# ML estimates (not first-principles results)

1. Sr₃Rh₄Bi₄ in No. 217: ML-r2SCAN+rVV10 average interband ε₂ between 800 and 2500 nm 28.2
2. Re₄Os₂Ir in No. 63: ML-r2SCAN bandgap calculated with spin–orbit coupling (SOC) 0.00 eV
3. BiCaO₃ in No. 14: ML-r2SCAN universal anisotropic index 0.228
4. Sc₃RhPt₂PdIn₂ in No. 38: ML-r2SCAN reflectance at 633 nm 48.4 %
5. HfScBiAs in P-6m2: ML-r2SCAN Im ε_inter at ħω = 1.5 eV 16.8
6. BaB4S7 in Pmn21, (110) surface: ML-r2SCAN filled surface-state position with respect to the VB maximum 0.461 eV
7. Pt₃CW₂ in No. 63: ML-r2SCAN transverse speed of sound 2.44 km s⁻¹
8. HfY5Al4 in P4/mmm: ML-r2SCAN θD 314 K